Calculated results with some random noise added

wurtzite BeO (P63mc), Li on Be's site next to interstitial H | approximate DFT-HSE06 | binding energy (Li_Be^{0} + H_i^{+} ⇌ (Li_Be-H_i)^{+}, energy cost of separating the pair): 0.31 eV
monoclinic hafnium oxide, interstitial lithium complexed with substitutional zirconium on the hafnium site (Li_i–Zr_Hf) | approximate DFT-HSE06 (remark: some electrons of Zr_Hf–Li_i(0) may be the host's own; some electrons of Zr_Hf–Li_i(-1) may be the host's own) | (−/0) charge transition level above the VBM: 5.48 eV
2H-molybdenum disulfide, vacancy on the molybdenum sublattice complexed with substitutional oxygen on the sulfur site (VMo–OS) | approximate DFT-HSE06 | binding energy (O_S^{0} + V_Mo^{0} ⇌ (O_S-V_Mo)^{0}, energy cost of separating the pair): 0.49 eV
zinc-blende SiGe, substitutional tin on the germanium site complexed with substitutional antimony on the silicon site (SnGe–SbSi), chemically ordered alloy | approximate DFT-HSE06 (remark: Sn_Ge(0) can rearrange into a lower defect) | binding energy (Fermi energy at the conduction band edge, energy cost of separating the pair): -0.09 eV
cubic indium phosphide (F-43m, cubic), substitutional selenium on the phosphorus site complexed with substitutional sulfur on the phosphorus site (SeP–SP) | approximate DFT-HSE06 | binding energy (neutral pair from neutral constituents, energy cost of separating the pair): -0.16 eV
bixbyite In2O3 (Ia-3), C on O's site next to W on In's site | approximate DFT-HSE06 (remark: a level of C_O–W_In may be missing) | binding energy (neutral pair from neutral constituents, energy cost of separating the pair): 2.45 eV
zinc-blende gallium arsenide (F-43m, cubic), vacancy on the arsenic sublattice complexed with antisite gallium on the arsenic sublattice (VAs–GaAs) | approximate DFT-HSE06 (remark: Ga_As–v_As can rearrange into a lower defect; v_As can rearrange into a lower defect) | binding energy (Ga_As^{-} + V_As^{+} ⇌ (Ga_As-V_As)^{0}, energy cost of separating the pair): 0.78 eV
theta-alumina, substitutional hafnium on the aluminum site complexed with substitutional hafnium on the aluminum site (HfAl–HfAl) | approximate DFT-HSE06 (remark: the host may rearrange around Hf_Al–Hf_Al(-1); the host may rearrange around Hf_Al–Hf_Al(-2)) | (2−/−) charge transition level above the VBM: 5.7 eV
HfSiO4 (I41/amd), N on O's site next to Si on Hf's site | approximate DFT-HSE06 | binding energy (N_O^{3+} + Si_Hf^{0} ⇌ (N_O-Si_Hf)^{3+}, energy cost of separating the pair): 4.27 eV
wurtzite gallium nitride (P63mc, hexagonal), substitutional silicon on the gallium site complexed with substitutional carbon on the nitrogen site (SiGa–CN) | approximate DFT-HSE06 | binding energy (Fermi energy at mid-gap, energy cost of separating the pair): 1.2 eV
diamond cubic silicon (Fd-3m, cubic), interstitial nitrogen complexed with a substitutional antimony dopant (N_i–Sb_Si) | approximate DFT-HSE06 | (0/+) charge transition level below the CBM: 0.85 eV
monoclinic ZrO2 (P21/c), F on O's site next to Hf on Zr's site | approximate DFT-HSE06 | (0/+) charge transition level below the CBM: -0.05 eV
tetragonal strontium titanate (I4/mcm, tetragonal), interstitial hydrogen complexed with a vacancy on the strontium sublattice (H_i–V_Sr) | approximate DFT-HSE06 (remark: sensitive to the host's soft mode; the perfect host can distort, which the reference lacks) | binding energy (Fermi energy at the conduction band edge, energy cost of separating the pair): 1.05 eV
beta-Si3N4 (P63/m), C on N's site next to a vacancy of N | approximate DFT-HSE06 | binding energy (Fermi energy at mid-gap, energy cost of separating the pair): 1.19 eV
cubic yttrium oxide, substitutional silicon on the yttrium site complexed with substitutional fluorine on the oxygen site (SiY–FO) | approximate DFT-HSE06 | (2+/3+) charge transition level above the VBM: 0.69 eV
rutile SnO2 (P42/mnm), Ta on Sn's site next to a vacancy of Sn | approximate DFT-HSE06 (remark: Ta_Sn–v_Sn(+2) can rearrange into a lower defect; the host may rearrange around Ta_Sn–v_Sn(+2); a lower state of Ta_Sn–v_Sn(+2) may be missing; Ta_Sn–v_Sn can rearrange into a lower defect; v_Sn(0) can rearrange into a lower defect; the host may rearrange around v_Sn(0); v_Sn can rearrange into a lower defect) | binding energy (Ta_Sn^{+} + V_Sn^{0} + h⁺ ⇌ (Ta_Sn-V_Sn)^{2+}, energy cost of separating the pair): 3.23 eV